Estimates, from a fitted model

Columns: ML-estimated melting temperature T_m [K]; ML-estimated Debye temperature θ_D [kelvin]; ML-estimated atomic volume Ω [Å³]; ML-estimated linear coefficient of thermal expansion [10⁻⁶/K]; ML-estimated indentation hardness [GPa]
ReAgTe4 1085 158 26.9 13 1.84
hexagonal ClSn2 (P6/mmm) 568 175 28.6 22 0.84
K8Li3Al5F26 1067 420 12.87 27 1.76
Cd(NH3)2Br2 611 226 13.57 25 0.85
Ca2SbI3S2 1013 169 33.1 20 0.96
LaGa3(BO3)4 1499 544 9.90 7.8 10.5
Fe71Ge29 1380 377 12.35 14 4.27
Ni0.9114Pt0.0186O 2107 580 9.14 11 6.0
SbF5 374 234 15.06 26 1.45
Cs2Se 919 114 44.1 35 0.401
SbI3F6 440 140 23.5 32 1.44
Cs2PdBr4 734 110 41.8 41 0.60
CsCoI3 791 108 38.2 32 0.83
Na2ZrSeS6 (R3) 908 253 22.7 23 1.36
Mn2Ag2O3 1442 274 13.55 9 3.58
Gd2Mg3As4 1751 295 23.6 11 4.01